Approximate values from a learned model (not calculations):

According to ML-r²SCAN+rVV10 with HSE06 band edges, Rh(111)/scheelite-type PbWO₄(101) has an electron barrier of 2.2 eV.

According to ML-DFT-r2SCAN, non-crystalline SiBHfON (18.2 at.% Si, 14.9 at.% B, 3.3 at.% Hf, 59.7 at.% O and 3.8 at.% N) (remark: a learned potential made the glass) has a static dielectric constant of 4.6.

At the ML-DFT-r2SCAN level, a RhBi/Ge(111) stack shows an interface energy of 0.0 J/m².

According to ML-DFT-r2SCAN, Li₁₂Mg₃Si₄ [I4̄3d, #220] has a formation energy of -0.2 eV per atom.

At the ML-DFT-r2SCAN level, C4H12O3Si [P21/c] (remark: without LO-TO splitting) shows a highest zone-center phonon frequency of 3211 cm⁻¹.

According to ML-r²SCAN+U, Cd₅V₄O₁₂ [P1̄, #2] has a hole mass of 4 m_e.

At the ML-DFT-r2SCAN level, Ba₃MgGe₂O₈ [P3̄, #147] shows a hole mass of 6 m_e.

According to ML-DFT-r2SCAN, RbNaCdO₂ [C2/c, #15] has a static dielectric constant of 11.

According to ML-DFT-r2SCAN, a single Cu ↔ Si site swap in YCu₂Si₂ [I4/mmm, #139] (charge: 0) has an energy to exchange two nearby atoms of 1.6 eV.

According to ML-DFT-r2SCAN, ZrCo₄Sn₂Ge₄ [P6/mmm, #191] has a plasma frequency of 3.4 eV.

At the ML model of the study of adsorption in HSE06 (starting from r²SCAN's structures) level, a (112̄6)-oriented surface of Mn [P6₃/mmc, #194] shows an adsorption energy of S by HSE06 of -2.5 eV.

According to ML-DFT-HSE06, fluorine at the sulfur position (FS) in RuPS [P2₁/c, #14] (remark: further charges may be stable) has a transition level above valence band (+1/0) of 0.4 eV.

According to ML-r²SCAN, quasi-harmonic to first order, Y3Co4Ga4 [Immm] has a mean linear thermal expansion at 300 K by r2SCAN of 13 10⁻⁶/K.

According to ML-DFT-r2SCAN, a-Co–Hf (76 at.% Co and 24 at.% Hf) (remark: a learned potential made the glass) has a density of 11.1 g/cm³.

According to ML-DFT-HSE06, MnGaF₅ [C2/c, #15] has an estimated band gap of 4.9 eV.

At the ML-r²SCAN+rVV10 level, Au(001)/fluorite-type ThO₂(110) (remark: this method failed a lab check) shows a work of separation of 0.9 J/m².

According to ML-r²SCAN+rVV10 with HSE06 band edges, a Ba₂HfS₄(001)/cubic C(110) heterostructure has a valence offset (film less substrate) of -0.3 eV.

According to ML-r²SCAN+rVV10 with HSE06 band edges, Fe(110) on Sr-ended SrHfO3(010) (orthorhombic perovskite structure) has an electron barrier of 1.9 eV.

According to ML-DFT-r2SCAN, KSrDyTi₃CrO₁₂ [C2/c, #15] has a hole mass of 4 m_e.

According to ML-r²SCAN+rVV10, Th₂Se₅ [Pbcn, #60] (remark: without LO-TO splitting) has a highest zone-center phonon frequency of 229 cm⁻¹.

At the ML-r²SCAN+rVV10 level, Rb₂GaS₂Se [Cmc2₁, #36] shows a shear modulus of 9 GPa.

According to ML-SCAN, Ag₂Lu₂O₇ [Fd3̄m, #227] has a formation energy of -1.7 eV per atom.

At the ML-DFT-r2SCAN level, a-Fe–Y–Hf–B (78 at.% Fe, 7 at.% Y, 6 at.% Hf and 9 at.% B) (remark: a learned potential made the glass) shows a formation energy of 0.1 eV/atom.

At the ML-DFT-HSE06 level, non-crystalline SiTiSrON (20 at.% Si, 11.3 at.% Ti, 6.4 at.% Sr, 48.6 at.% O and 13.7 at.% N) (remark: a learned potential made the glass) shows an estimated gap with tail states of 3.4 eV.